Q: What does ML-DFT (r2SCAN) give for KLaInSn [Pmmm]?
A: The plasma frequency ω_p is 3.73 eV.

Task: estimate the ML-DFT (r2SCAN) result for Zr3IrN [I-4m2].
Answer: plasma frequency ω_p 2.70 eV

Task: estimate the ML-DFT (r2SCAN) result for Cr6Pd3Pt5W10 [C2/m].
Answer: plasma frequency ω_p 2.42 eV

Task: estimate the ML-DFT (r2SCAN) result for La2NiPt3Zn4 [F-43m].
Answer: plasma frequency ω_p 4.11 eV

Q: What does ML-DFT (r2SCAN) give for Sc8Nb3Pd36Rh [P3m1]?
A: The plasma frequency ω_p is 2.55 eV.

Q: What does ML-r2SCAN, from the Fermi surface give for Ni2CoGa8 [P4/mmm]?
A: The average plasma frequency is 5.72 eV.

Task: estimate the ML-DFT (r2SCAN) result for Nb2NiN [Cmcm].
Answer: plasma frequency ω_p 3.58 eV

Q: What does ML-DFT (r2SCAN) give for Ti3VIrRh [P3m1]?
A: The plasma frequency ω_p is 2.96 eV.

Q: What does ML-DFT (r2SCAN) give for NbV5Zn7Cr6Cu5 [R-3m]?
A: The plasma frequency ω_p is 2.13 eV.

Q: What does ML-DFT (r2SCAN) give for La3Y3Cu2Au4 [C2/m]?
A: The plasma frequency ω_p is 2.72 eV.

Q: What does ML-DFT (r2SCAN) give for Na15Hf4 [I-43d]?
A: The plasma frequency ω_p is 1.93 eV.

Q: What does ML-DFT (r2SCAN) give for InAs2Pt6Au13 [P-3m1]?
A: The plasma frequency ω_p is 4.74 eV.

Q: What does ML-DFT (r2SCAN) give for BaPtZn2 [Cmcm]?
A: The plasma frequency ω_p is 4.02 eV.

Q: What does ML-DFT (r2SCAN) give for La2RuZn5 [Cmcm]?
A: The plasma frequency ω_p is 2.73 eV.

Task: estimate the ML-DFT (r2SCAN) result for Cu4InGe [C2/m].
Answer: plasma frequency ω_p 6.56 eV

Task: estimate the ML-DFT (r2SCAN) result for Zr3Ta6Ni8RuPt8 [P31m].
Answer: plasma frequency ω_p 2.33 eV

Task: estimate the ML-r2SCAN+rVV10 result for Ca5InBi6 [Cm].
Answer: plasma frequency ω_p 3.19 eV

Q: What does ML-DFT (r2SCAN) give for Sr6Ca4La2Ag5Sn24 [P2/m]?
A: The plasma frequency ω_p is 2.60 eV.

Q: What does ML-DFT (r2SCAN) give for AgWGa4 [Pmma]?
A: The plasma frequency ω_p is 3.91 eV.

Q: What does ML-DFT (r2SCAN) give for V2RhZn5 [Pbam]?
A: The plasma frequency ω_p is 2.52 eV.

Task: estimate the ML-DFT (r2SCAN) result for Zr3TiFe8 [R-3m].
Answer: plasma frequency ω_p 3.22 eV

Task: estimate the ML-DFT (r2SCAN) result for ScTaOs2 [P4/mmm].
Answer: plasma frequency ω_p 3.52 eV

Q: What does ML-DFT (r2SCAN) give for Ni3Co8Si5 [P-3m1]?
A: The plasma frequency ω_p is 4.40 eV.

Q: What does ML-DFT (r2SCAN) give for W3Ru [Pm-3n]?
A: The plasma frequency ω_p is 4.46 eV.

Q: What does ML-r2SCAN+rVV10 give for Ti3Cu3Sb4 [P4/mmm]?
A: The plasma frequency ω_p is 2.70 eV.

Q: What does ML-DFT (r2SCAN) give for Ca2Zn3Ge [P-6m2]?
A: The plasma frequency ω_p is 4.32 eV.

Task: estimate the ML-DFT (r2SCAN) result for Fe2W2C3 [C2/m].
Answer: plasma frequency ω_p 2.81 eV

Task: estimate the ML-DFT (r2SCAN) result for Y2Nb3CuNiP4Ir3 [I4/mmm].
Answer: plasma frequency ω_p 2.88 eV

Q: What does ML-DFT (r2SCAN) give for Ca2Zn9Ni6Ag3Pt9 [P-62m]?
A: The plasma frequency ω_p is 3.52 eV.

Task: estimate the ML-r2SCAN+U result for Mg3Fe3O8 [R-3m].
Answer: plasma frequency ω_p 1.19 eV

Q: What does ML-DFT (r2SCAN) give for ZrNiCuSb [F-43m]?
A: The plasma frequency ω_p is 3.14 eV.

Q: What does ML-DFT (r2SCAN) give for Sr4Cu [Pm-3m]?
A: The plasma frequency ω_p is 2.97 eV.